{"compound": "Ti3Rh5 on CdS(0001)", "method": "ML-r2SCAN with HSE06 band edges", "remark": "this method failed a lab check", "φBn [eV]": -0.07}
{"compound": "RbLaS₂(0001)/AgAlSe₂(103)", "method": "ML-r2SCAN+rVV10 with HSE06 band edges", "valence-band edge of RbLaS₂ above that of AgAlSe₂ [eV]": 1.60}
{"compound": "In₀.₅Ga₀.₅As₀.₅P₀.₅/AlGaAs (62.5% Al) interface, pseudomorphic on GaAs(001)", "method": "ML-HSE06+SOC", "remark": "this method failed a lab check", "valence-band edge of In₀.₅Ga₀.₅As₀.₅P₀.₅ above that of Al₀.₆₂₅Ga₀.₃₇₅As [eV]": 0.23}
{"compound": "orthorhombic AgCaSb", "space_group": "Pnma, No. 62", "system": "C replacing Sb (C_Sb), under the most favorable growth conditions for the defect", "method": "ML-r2SCAN with HSE06 band edges", "remark": "further charges may be stable", "defect formation energy at mid-gap [eV]": 3.22}